| Formula | Symmetry | System | Theory | Remark | Result |
|---|---|---|---|---|---|
| Ag2CdSnS4 | I-42m | - | ML-r2SCAN | - | effective mass of electrons 0.135 m_e |
| GaGe₁₂ | Fm3̄m, no. 225 | - | ML-r2SCAN | - | room-temperature resistivity 48 micro-ohm cm |
| AuRhSn₄(103) slab | I4/mcm, no. 140 | - | ML-RPBE | - | surface energy per unit area 0.34 J/m² |
| Ta₂Cu₂CN(101̄4) slab | R3m, no. 160 | - | ML-r2SCAN | - | electron work function 4.01 eV |
| CuNbS₃ | Pnma, no. 62 | manganese on the niobium site | ML-HSE06 | further charges may be stable | (0/−) thermodynamic transition level above the valence band edge 0.29 eV |
| Er2Mo2Si2Sn | C2/m | - | ML-r2SCAN | - | room-temperature resistivity 57 micro-ohm cm |
| InP/In0.5Al0.5As0.75P0.25 on AlAs(001) | - | - | ML-HSE06 with spin–orbit coupling | this method failed a lab check | conduction band offset of the second layer with respect to the first layer 0.39 eV |
| Ti₂Y₂Sn | Cmmm, no. 65 | - | ML-r2SCAN | - | ΔEf -0.29 eV atom⁻¹ |